Rough figures, taken from calculations and perturbed at random.

For a complex of Al-site Si and Al-site Mg in rhombohedral AlLaO3, we find the approximate DFT (r2SCAN) lowest energy found relative to the nearest pair (charge 0, 5.37 Å apart) to be about 0.1 eV.
Approximate hybrid DFT (HSE06) | a complex of Y-site Ca and Y-site Ca in cubic O3Y2 (No. 206) | binding energy (positive if they attract) (Fermi level at the conduction band's bottom) | about -0.63 eV
Approximate DFT (r2SCAN) puts the binding energy (positive if they attract) (Zn_Ga(0) + v_Ga(+1) → Zn_Ga–v_Ga(+1)) for a complex of a Ga vacancy and Ga-site Zn in wurtzite GaN (remark: Zn_Ga–v_Ga(+1) can rearrange into a lower defect; the host may rearrange around Zn_Ga–v_Ga(+1); Zn_Ga–v_Ga can rearrange into a lower defect) at about 1.11 eV.
Note on a complex of Al-site Si and Al-site Ga in 2H-AlN: transition level above valence band (+1/-1) with approximate PBE0 is 5.52 eV.
Based on approximate hybrid DFT (HSE06), the metastable transition level above valence band (-3/-4) for a complex of a H interstitial and Si-site P in orthorhombic N2OSi2 (No. 36) (remark: some electrons of P_Si–H_i(-4) may be the host's own; P_Si–H_i(-4) may not be converged; the host may rearrange around P_Si–H_i(-4)) is estimated at about 5.60 eV.
For the YNiBi(110) (F-43m)/ZrSe3(001) (P21/m) interface, the conduction offset (film less substrate) expected from approximate r2SCAN+rVV10 with HSE06 band edges is -0.2 eV.
Approximate hybrid DFT (HSE06) puts the transition level below conduction band (0/-2) for a complex of a La vacancy and La-site Zr in hexagonal La2O3 (remark: the host may rearrange around Zr_La–v_La(0)) at about 3.26 eV.
With exchange and correlation described by approximate HSE06 with spin–orbit coupling, the electron barrier from the first layer into the second for In0.125Ga0.875As0.8125P0.1875/GaAs on a (001) GaAs substrate is 0.2 eV.
Estimated unrelaxed work of separation for monolayer ZrS2 on Nb2CS2 (approximate r2SCAN+rVV10): 0.34 J/m².
Note on Fd-3m LiZn(111) on Pnma Sn2S3(001) (remark: this method failed a lab check: a barrier's change between two metals on one substrate): hole barrier with approximate r2SCAN+rVV10 with HSE06 band edges is about 0.56 eV.
Turning to a solid solution of copper in silver at a temperature of 700 K, the approximate DFT (r2SCAN) segregation energy at the deepest site amounts to about -0.5 eV.
This section concerns Ga0.6875In0.3125As/In0.5Al0.125Ga0.375As0.6875Sb0.3125 on a (001) InP substrate, whose hole barrier from the first layer into the second in approximate HSE06 with spin–orbit coupling is about -0.57 eV.
The predicted migration barrier (within the (0 0 1) plane) for interstitial Pt (Pt_i) diffusion in wurtzite BeO (neutral charge state), using approximate DFT (r2SCAN), is about 1.5 eV.
For a complex of a Mn interstitial and a substitutional Au atom in diamond cubic Si (No. 227), the binding energy (positive if they attract) (between neutral defects) at the approximate hybrid DFT (HSE06) level of theory is 2.33 eV.
We report the approximate hybrid DFT (HSE06) binding energy (positive if they attract) (between neutral defects) for Mg on C's site next to interstitial C in C (Fd-3m) (remark: Mg_C–C_i(0) has rearranged away from the named sites) as 5.12 eV.
[approximate r2SCAN+rVV10] The work of separation for C2/m TaAs2(20-1) on Im-3m W(110) is 3.84 J/m².
